These calculated values have been blurred a little, so none is exact.

According to approximate PBE0, the transition level above valence band (+1/0) for the complex formed by an oxygen monovacancy and an oxygen monovacancy (V<sub>O</sub>–V<sub>O</sub>) in hexagonal La<sub>2</sub>O<sub>3</sub> (P-3m1) equals about 4.6 eV.
If you need the transition level above valence band (-2/-3) for the complex formed by a calcium-on-hafnium substitution and an oxygen monovacancy (Ca<sub>Hf</sub>–V<sub>O</sub>) in monoclinic HfO<sub>2</sub> (remark: at or just beyond a band edge in HSE06), approximate HSE06 gives about 5.6 eV.
For reference, the approximate PBE0 transition level above valence band (+3/+2) for the complex formed by a lanthanum-on-aluminum substitution and a zinc-on-aluminum substitution (La<sub>Al</sub>–Zn<sub>Al</sub>) in alpha-Al<sub>2</sub>O<sub>3</sub> (R-3c) (remark: La_Al–Zn_Al(+3) may not be converged; the host may rearrange around La_Al–Zn_Al(+2); the host may rearrange around La_Al–Zn_Al(+3)) is about 0.86 eV.
Modelling a magnesium-on-zirconium substitution (Mg<sub>Zr</sub>) in monoclinic ZrO<sub>2</sub> with approximate HSE06, one finds that the transition level above valence band (0/-2) is 1.4 eV.
Question: For interstitial H in HfZrO4 (Pc, an ordered alloy), what is the transition level above valence band (+1/-1) in approximate PBE0? Answer: 4.40 eV.
Here the transition level above valence band (+1/0) for an aluminum-on-zirconium substitution (Al<sub>Zr</sub>) in monoclinic ZrO<sub>2</sub> (P2<sub>1</sub>/c) (remark: the host may rearrange around Al_Zr(+1)) is given by approximate PBE0 as about 0.79 eV.
For the complex formed by indium at a substitutional site and an interstitial nickel atom (In<sub>Si</sub>–Ni<sub>i</sub>) in c-Si, the approximate HSE06 transition level above valence band (0/-1) is about 1.0 eV.
With exchange and correlation described by approximate r2SCAN, the transition level above valence band (+1/0) for the complex formed by a lithium-on-gallium substitution and a manganese-on-gallium substitution (Li<sub>Ga</sub>–Mn<sub>Ga</sub>) in hexagonal GaN is -0.03 eV.
The transition level above valence band (+2/0) for the complex formed by a gallium-on-zinc substitution and an interstitial hydrogen atom (Ga<sub>Zn</sub>–H<sub>i</sub>) in wurtzite ZnO (remark: at or just beyond a band edge in HSE06), according to approximate r2SCAN, is about 1.72 eV.
If you need the transition level above valence band (+1/0) for N on O's site next to a vacancy of O in rhombohedral LaAlO3 (R-3c), approximate HSE06 gives about 3.39 eV.
The approximate r2SCAN result for the transition level above valence band (+3/+2) of the complex formed by a molybdenum-on-indium substitution and a silicon-on-indium substitution (Mo<sub>In</sub>–Si<sub>In</sub>) in bixbyite In<sub>2</sub>O<sub>3</sub> is about 2.25 eV.
If approximate r2SCAN is used for the complex formed by a magnesium-on-hafnium substitution and a tungsten-on-hafnium substitution (Mg<sub>Hf</sub>–W<sub>Hf</sub>) in HfZrO<sub>4</sub> (Pc, long-range-ordered alloy) (remark: some electrons of Mg_Hf–W_Hf(-5) may be the host's own; Mg_Hf–W_Hf(-5) may not be converged), the resulting transition level above valence band (-3/-5) is 4.2 eV.
Approximate PBE0 puts the transition level above valence band (+2/+1) for the complex formed by a sulfur-on-oxygen substitution and an interstitial copper atom (S<sub>O</sub>–Cu<sub>i</sub>) in monoclinic HfO<sub>2</sub> (remark: a level of S_O–Cu_i may be missing) at about 2.16 eV.
The predicted transition level above valence band (-1/-3) for the complex formed by a tungsten-on-hafnium substitution and a zirconium-on-hafnium substitution (W<sub>Hf</sub>–Zr<sub>Hf</sub>) in monoclinic HfO<sub>2</sub> (remark: some electrons of W_Hf–Zr_Hf(-3) may be the host's own), using approximate PBE0, is about 5.75 eV.
Approximate PBE0 puts the transition level above valence band (0/-1) for Na on Ca's site next to O on F's site in CaF2 (Fm-3m) (remark: the host may rearrange around Na_Ca–O_F(0)) at about 3.05 eV.
Turning to the complex formed by a nitrogen-on-oxygen substitution and a titanium-on-hafnium substitution (N<sub>O</sub>–Ti<sub>Hf</sub>) in hafnon (HfSiO<sub>4</sub>), the approximate HSE06 transition level above valence band (0/-1) amounts to 1.69 eV.
The approximate PBE0 data give the transition level above valence band (+2/+1) for F on O's site next to Nb on Zr's site in monoclinic ZrO2 (P21/c) as about 3.75 eV.
